Values estimated by a neural network for materials that may not exist

We ran an ML model of a dielectric-dependent hybrid with spin–orbit coupling on the interface of Sr0.5Ca0.5Zr0.75Ti0.25O3 with SrZrO3 grown on KTaO3(001) (remark: this method failed a lab check) and found that its electron barrier from the first layer into the second is 0.86 eV. When the interface of Bi0.5La0.5InO3 with Sr0.5Ba0.5HfO3 grown on Sr0.5Ca0.5ZrO3(001) is calculated with an ML model of a dielectric-dependent hybrid with spin–orbit coupling (remark: this method failed a lab check), the electron barrier from the first layer into the second is 0.89 eV. We ran an ML model of a dielectric-dependent hybrid with spin–orbit coupling on the interface of Ba0.5Pb0.5Zr0.5Sn0.5O3 with SrHfO3 grown on Ba0.5Ca0.5ZrO3(001) (remark: this method failed a lab check) and found that its electron barrier from the first layer into the second is 1.33 eV. We ran an ML model of a dielectric-dependent hybrid with spin–orbit coupling on the interface of Sr0.5Pb0.5Zr0.5Hf0.5O3 with CaSn0.25Zr0.75O3 grown on SrTiO3(001) (remark: this method failed a lab check) and found that its electron barrier from the first layer into the second is 1.22 eV. When the interface of LaSc0.25Ga0.75O3 with BiSc0.75Al0.25O3 grown on SrTiO3(001) is calculated with an ML model of a dielectric-dependent hybrid with spin–orbit coupling (remark: this method failed a lab check), the electron barrier from the first layer into the second is -2.06 eV. When the interface of BaSn0.5Zr0.5O3 with PbSnO3 grown on Ba0.5Pb0.5TiO3(001) is calculated with an ML model of a dielectric-dependent hybrid with spin–orbit coupling (remark: this method failed a lab check), the electron barrier from the first layer into the second is -2.65 eV. When the interface of Bi0.5Y0.5ScO3 with Pb0.5Sr0.5HfO3 grown on BiScO3(001) is calculated with an ML model of a dielectric-dependent hybrid with spin–orbit coupling (remark: this method failed a lab check), the electron barrier from the first layer into the second is -0.13 eV. We ran an ML model of a dielectric-dependent hybrid with spin–orbit coupling on the interface of BaGe0.75Hf0.25O3 with PbHfO3 grown on BaHf0.25Ge0.75O3(001) (remark: this method failed a lab check) and found that its electron barrier from the first layer into the second is 0.63 eV. We ran an ML model of a dielectric-dependent hybrid with spin–orbit coupling on YAl0.5Sc0.5O3/PbTi0.25Ge0.75O3 on BiAlO3(001) (remark: this method failed a lab check) and found that its electron barrier from the first layer into the second is -2.83 eV. When the interface of SrTiO3 with Ag0.5K0.5NbO3 grown on PbSnO3(001) is calculated with an ML model of a dielectric-dependent hybrid with spin–orbit coupling (remark: this method failed a lab check), the electron barrier from the first layer into the second is -0.52 eV. We ran an ML model of a dielectric-dependent hybrid with spin–orbit coupling on the interface of NaTaO3 with Sr0.5Ba0.5TiO3 grown on NaSbO3(001) (remark: this method failed a lab check) and found that its electron barrier from the first layer into the second is -0.46 eV. We ran an ML model of a dielectric-dependent hybrid with spin–orbit coupling on the interface of BaGe0.5Ti0.5O3 with SrTiO3 grown on YScO3(001) (remark: this method failed a lab check) and found that its electron barrier from the first layer into the second is -0.75 eV. We ran an ML model of a dielectric-dependent hybrid with spin–orbit coupling on the interface of NaSbO3 with SrGe0.75Hf0.25O3 grown on BaSn0.5Ti0.5O3(001) (remark: this method failed a lab check) and found that its electron barrier from the first layer into the second is 2.08 eV. We ran an ML model of a dielectric-dependent hybrid with spin–orbit coupling on the interface of PbGe0.25Hf0.75O3 with AgTaO3 grown on SrSnO3(001) (remark: this method failed a lab check) and found that its electron barrier from the first layer into the second is -0.27 eV. When the interface of β-Ga1.75In0.25O3 with β-Ga1.25Al0.75O3 grown on β-AlGaO3(010) is calculated with an ML model of a dielectric-dependent hybrid with spin–orbit coupling (remark: this method failed a lab check), the electron barrier from the first layer into the second is 1.13 eV. When the interface of β-AlGa0.5In0.5O3 with β-Ga1.5In0.5O3 grown on β-In0.5Ga1.5O3(−201) is calculated with an ML model of a dielectric-dependent hybrid with spin–orbit coupling (remark: this method failed a lab check), the electron barrier from the first layer into the second is -0.43 eV.